Every entry in this file is a machine-learned estimate of what the listed functional would return, not a calculated or measured result. Some random noise has been added.

Within surrogate r2SCAN+rVV10, the relaxed work of separation (impurity left on the energetically preferred surface) for Y(0001)/Ta2C(01-11) (anti-CdI2 structure) with S impurities at 1.3e15 cm⁻² between film and substrate (remark: this method has passed no lab check, and failed one on pairs that react) comes to 1.9 J/m2.
According to surrogate DFT-r2SCAN, the impurity-modified work of separation for Bi(0001) deposited over 0.88 ML of Mg on Ti2N(111) (anti-rutile structure) (remark: not checked against measurements) equals 1.51 J/m2.
Result for the Fe(110)/Ni2B(101) (CuAl2 structure) interface with 1.0e15 B atoms per square centimetre (remark: not checked against measurements), surrogate DFT-r2SCAN level, work of separation: about 3.9 J/m2.
If surrogate DFT-r2SCAN is used for the Ag(111)/Ni2B(112) (CuAl2 structure) boundary decorated with 1.1e15 atoms/cm² of Cl (remark: not checked against measurements), the resulting relaxed separation work is 0.9 J/m2.
The surrogate DFT-r2SCAN data give the relaxed separation energy per unit area for Ni(111) on ZrO2(001) (baddeleyite structure) with 11.2 B atoms per square nanometre between them (remark: not checked against measurements) as about 1.57 J/m2.
